ScFe4SiPd6Pt6 in Pnma was studied in ML-r2SCAN, where its unscreened plasma frequency equals 3.06 eV. PrCuIn in P-62m was studied in ML-r2SCAN, where its ρ(300 K) equals 58 μΩ-cm. Within ML-r²SCAN+U, hexagonal Ca3NiAs2O9 in P6_3/mmc (remark: without LO-TO splitting) is found to have an ω_max(Γ) of 895 cm⁻¹. Within ML-r2SCAN, KRbLaBiTe4O16 in P3m1 is found to have an E_f of -1.52 eV/atom. monoclinic Be2ZnGa6Se6S6 in C2/c was studied in ML-r²SCAN+rVV10, where its average electron effective mass equals 0.273 mₑ. cubic TmMg(110)/cubic SrTiO3(110) was studied in ML-r²SCAN+rVV10 with HSE06 band edges (remark: this method failed a lab check; 4f levels left out), where its n-type Schottky barrier equals 0.05 eV. Within ML-r2SCAN, melt-quenched amorphous Ta2O5-La2O3 (molar ratio 51:49) (remark: a learned potential made the glass) is found to have a DC dielectric constant of 21.0. Within ML-r²SCAN+rVV10, monoclinic Rb2AgCl7 in C2/m is found to have a hole eff. mass of 1.87 mₑ. melt-quenched amorphous Si0.71Mg0.29O1.04N0.45 was studied in ML-HSE06 (remark: a learned potential made the glass), where its predicted E_g (with band tails) equals 4.41 eV. cubic Hf15VO32(100) surface in Im-3m was studied in ML-r2SCAN, where its surface energy γ equals 1.71 J m⁻². melt-quenched amorphous Si0.06C0.78H0.16 (density 2.140 g/cm³) was studied in ML-r²SCAN+rVV10 (remark: a learned potential made the glass), where its per-atom formation energy equals 0.42 eV/atom. ScNiPtAu in I-4m2 was studied in ML-r2SCAN, where its E_f equals -0.69 eV/atom. Within ML-HSEsol, tetragonal Sc2Si2O7 in P4_12_12 is found to have an E_f of -3.37 eV/atom. Within ML-r²SCAN+rVV10 with HSE06 band edges, a Cu(111) contact to 1L-antimonene (remark: this method failed a lab check) is found to have an n-type Schottky barrier of 0.69 eV. Within ML-r²SCAN+rVV10, melt-quenched amorphous Se62Sb20Ge18 (remark: a learned potential made the glass) is found to have a Young modulus of 17.3 GPa. cubic La3Cu3Sb4 in I-43d was studied in ML-r2SCAN, where its low-frequency dielectric constant equals 28.7. Fluorine on the oxygen site in hexagonal Mg2Ti3O8 in P6_3mc was studied in ML-r²SCAN with HSE06 band edges (remark: further charges may be stable), where its charge-state transition level (+/0) referenced to the VBM equals 3.69 eV. Within ML-r2SCAN, crystalline WZrC2 deposited on amorphous HfO2, interfacial oxygen 7 nm⁻² (remark: a learned potential made the glass) is found to have an unrelaxed work of separation of 2.52 J m⁻². amorphous Si61P27Al12 oxide was studied in ML-r²SCAN with HSE06's shift (remark: a learned potential made the glass; this method failed a lab check), where its predicted Tauc-plot optical bandgap equals 7.59 eV. amorphous Sb14Ga18S68 was studied in an ML model of a learned potential, where its ρ_mass equals 3.38 g/cm3. I solute in Co at 600 K was studied in ML-r2SCAN, where its free energy of grain boundary segregation equals -1.27 eV. rhombohedral Fe3NiPbSb12 in R-3 was studied in ML-r2SCAN, where its unscreened plasma frequency equals 1.45 eV. Within ML-r²SCAN+rVV10, melt-quenched amorphous SnO2-ZnO-GeO2-In2O3 (molar ratio 69.4:15.5:11.4:3.6) (remark: a learned potential made the glass) is found to have a per-atom formation energy of -1.72 eV/atom. cubic TbLaCo4 in F-43m was studied in ML-PBEsol, where its ρ(300 K) equals 54 μΩ-cm.